Estimates, from a fitted model

For each compound: ML-estimated elastic constant C11 [GPa]; ML-estimated formation enthalpy [eV/atom]; ML-estimated highest optical mode frequency [cm⁻¹]
Be0.6Fe0.4O: 291, -2.39, 892
Y0.36Hf0.64O1.909: 317, -3.89, 798
HgAlAsO5: 153, -1.88, 1001
La2Pd2O7: 235, -2.11, 638
PbMg0.63Nb0.37O3: 171, -2.11, 739
H1.9F0.1: 2.77, -0.05, 3795
Sr3Al2Ge3RuO14: 141, -2.63, 949
Ga0.67Gd0.33Ni3: 225, -0.34, 315
Te0.96O0.04N0.94: 38.7, 0.60, 1036
Ti0.25V0.75: 184, -0.04, 283
F (fluorine): 6.3, -0.22, 1108
AgTeBrO5: 90, -0.53, 761
Mg0.72Ni0.28F2: 159, -3.39, 551
Lu0.63Yb0.37VO4: 252, -3.16, 940